About these data: all values are estimated by a machine-learned model of the named method and are neither calculated nor measured. Some random noise has been added.

For the segregation energy (energy change on moving the dopant from inside the semiconductor to its most stable interface site) of Te on the Ge sublattice at the plane of contact between YC2 (relaxed from COD 1532420) and Ge(111) (remark: an idealized interface), ML-predicted r2SCAN yields about -2.3 eV.
Based on ML-predicted r2SCAN, the relaxed work of adhesion for the Pt(001)/Re-ended ReB2(0001) (rhenium diboride structure) stack with O at 2.3 atoms per nm² between the layers (remark: not checked against measurements) is estimated at about 4.0 J/m².
The ML-predicted r2SCAN value of the work of separation (relaxed separated slabs minus the joined interface, per unit area, with the impurity on its preferred side) for the Cu(111)/rutile-type IrO2(101) interface after the addition of 10.2 atoms/nm² of Mn (remark: not checked against measurements) is about 3.0 J/m2.
Density functional theory with ML-predicted r2SCAN puts the interfacial segregation energy (energy at the preferred interface site, taking the semiconductor interior as zero) for the Zn interstitial at the interface that Si(001) forms with YNi (remark: an idealized interface) at -2.5 eV.
With exchange and correlation described by ML-predicted HSE06, the neutral binding energy (referenced to the two isolated neutral defects, positive if pairing is favoured) for Ga at a site normally held by Si and the Al_i defect side by side in SiGe is 1.8 eV.
For a system consisting of a single Nb interstitial at an interface site in the Re/Si(001) stack (remark: an idealized interface), the ML-predicted r2SCAN interfacial segregation energy (energy at the preferred interface site, taking the semiconductor interior as zero) is -1.57 eV.
At the ML-predicted HSE06 level, the complex binding energy (sum of the two neutral formation energies minus that of the neutral pair) for the first-neighbour pair formed by the N_O substitutional defect and Ba substituting for Ti in SrTiO3 is about 0.88 eV.
Note that the ML-predicted r2SCAN+rVV10 work of separation (relaxed separated slabs minus the joined interface, per unit area, with the impurity on its preferred side) for the CoAl(110)/TiSi2(001) (C54 structure) boundary decorated with S at a dose of 1.1e15 cm^-2 (remark: this method has passed no lab check, and failed one on pairs that react) is 1.9 J/m².
The pair binding strength (energy by which the neutral pair lies below its separate neutral constituents) for the Na_i defect paired with the Zn-on-Ge substitution at nearest-neighbour distance in SiGe, according to ML-predicted HSE06, is about 1.90 eV.
For the segregation energy (best interface site versus semiconductor bulk, negative values favour pile-up) of one C atom in place of a host Si atom at the plane of contact between amorphous Ho2Si2O7 and Si(001) (remark: an idealized interface; a learned potential made the glass), ML-predicted r2SCAN yields -1.4 eV.
The ML-predicted r2SCAN segregation energy per dopant atom for the LaRh2/SiGe(001) interface with Bi at a site normally held by Si (remark: an idealized interface) is -1.87 eV.
ML-predicted HSE06 | the Cd-on-Ge substitution and a substitutional Zr atom side by side in Ge (Fd-3m) | neutral binding energy (referenced to the two isolated neutral defects, positive if pairing is favoured) | 0.92 eV
Method: ML-predicted r2SCAN; property: relaxed separation energy per unit area; structure: the Os(0001)/ReB2(11-20) (rhenium diboride structure) interface after the addition of 6.7 atoms of Mn per square nanometre (remark: not checked against measurements); value: 4.9 J/m².
What does ML-predicted r2SCAN+rVV10 give for the relaxed separation work (lower of the values for leaving the impurity on the film or on the substrate) of an interface holding N at a coverage of 1.45 ML between Tl(0001) and MnP-type PtSi(011) (remark: this method has passed no lab check, and failed one on pairs that react)? about 0.4 J/m².
The ML-predicted HSE06 result for the binding energy of a complex of the V_Hf defect and Mg substituting for Si at nearest-neighbour separation in hafnon, HfSiO4 (remark: all defects neutral) is 3.9 eV.
